Compound & Space group & Functional & Mean sound velocity v$_{m}$ [km s⁻¹] \\
\hline
Ca$_{8}$CuIn$_{2}$ & C2/m & ML-DFT (r2SCAN) & 2.62 \\
Mg$_{2}$SnGe$_{2}$ & P4/mbm & ML-DFT (r2SCAN) & 1.95 \\
ZrMoSn & I4/mmm & ML-DFT (r2SCAN) & 2.67 \\
Ba$_{3}$Be$_{2}$FeAu$_{4}$ & Pmmm & ML-DFT (r2SCAN) & 1.60 \\
BaNi5MgSb2 & P4/mmm & ML-DFT (r2SCAN) & 2.18 \\
CuGa$_{2}$(AsO$_{4}$)$_{2}$ & P$\bar{1}$ & ML-r2SCAN+U & 3.25 \\
Li2SiF6 & P42/mnm & ML-DFT (r2SCAN) & 4.01 \\
cubic ScLaCu4 intermetallic & F-43m & ML-DFT (r2SCAN) & 2.24 \\
Ce$_{8}$Ga$_{5}$Te & P4/nbm & ML-DFT (r2SCAN) & 2.23 \\
Ba$_{2}$Li$_{3}$Ag$_{3}$S$_{6}$ & I4$_{1}$/amd & ML-DFT (r2SCAN) & 2.49 \\
Mn$_{4}$Al$_{2}$V$_{4}$ZnTe$_{9}$C$_{2}$ & P4mm & ML-DFT (r2SCAN) & 2.28 \\
Cu$_{3}$Te$_{2}$ & P$\bar{4}$2$_{1}$m & ML-DFT (r2SCAN) & 1.91 \\
LuPt$_{2}$Ga$_{2}$ & P$\bar{3}$m1 & ML-DFT (r2SCAN) & 2.11 \\
Pd$_{4}$Cu$_{2}$Ag & R$\bar{3}$m & ML-DFT (r2SCAN) & 2.49 \\
Hf3IrAu2Zn3 & P-62m & ML-DFT (r2SCAN) & 2.26 \\
Cu$_{2}$GeS$_{3}$ (copper germanium sulfide) & P2$_{1}$/m & ML-DFT (r2SCAN) & 2.51 \\
Cr$_{3}$RhCu & Cmcm & ML-DFT (r2SCAN) & 3.39 \\
BaAuGa & P2$_{1}$3 & ML-DFT (r2SCAN) & 1.63 \\
MoPt$_{4}$Cu & C2/m & ML-DFT (r2SCAN) & 2.62 \\
Ca$_{2}$TaGa$_{2}$Cu & I4/mmm & ML-DFT (r2SCAN) & 2.62 \\
NbVAu$_{2}$ & P2$_{1}$/m & ML-DFT (r2SCAN) & 2.12 \\
Tl$_{2}$ScMoO$_{6}$ & I4/mmm & ML-r2SCAN+U & 3.33 \\
Sr$_{3}$Ni$_{2}$Zn$_{2}$As$_{4}$ & P$\bar{3}$m1 & ML-DFT (r2SCAN) & 2.93 \\
HfMn3As2P2 & Cmmm & ML-DFT (r2SCAN) & 3.29 \\